Properties predicted by machine learning for possibly hypothetical materials

Calculations on Li_Mg in AcMgO(PO4) [P2_1/c] with an ML model of the study of a defect (r2SCAN, against HSE06's band edges, with one trapped carrier's self-interaction removed) (remark: further charges may be stable) yield a defect's formation energy in mid-gap, under the growth that favours it of -0.29 eV.

Calculations on interstitial N in CaSiN2 [Cmce] (in the growth that favours it most) with ML-r2SCAN with HSE06 band edges (remark: further charges may be stable) yield a formation energy with Fermi level in mid gap of 3.36 eV.

Calculations on Se_i in Zn6Se5S [C2/m] (in the growth limit that most favours this defect) with ML-r2SCAN with HSE06 band edges (remark: further charges may be stable) yield a formation energy with Fermi level in mid gap of 2.01 eV.

With ML-r2SCAN with HSE06 band edges, we obtain for O_i in C21H28N2O6 [P1] (in the growth limit that most favours this defect) (remark: further charges may be stable) a formation energy with Fermi level in mid gap of 1.70 eV.

With ML-r2SCAN+rVV10 with HSE06 band edges, we obtain for N_S in ordered ZrSe0.5S1.5 [C2/m] (in the growth limit that most favours this defect) (remark: further charges may be stable) a formation energy with Fermi level in mid gap of 1.11 eV.

Calculations on Rb_S in RbPuP2S7 [P2_1/c] (in the growth limit that most favours this defect) with ML-r2SCAN with HSE06 band edges (remark: further charges may be stable) yield a formation energy with Fermi level in mid gap of 2.12 eV.

With ML-r2SCAN+rVV10 with HSE06 band edges, we obtain for Mn_Ca in CaMg2Bi2 [P-3m1] (in the growth limit that most favours this defect) (remark: further charges may be stable) a formation energy with Fermi level in mid gap of 0.51 eV.

With ML-r2SCAN with HSE06 band edges, we obtain for Ag_Sc in AgCuScGaS4 [I-4] (in the growth limit that most favours this defect) (remark: further charges may be stable) a formation energy with Fermi level in mid gap of 0.32 eV.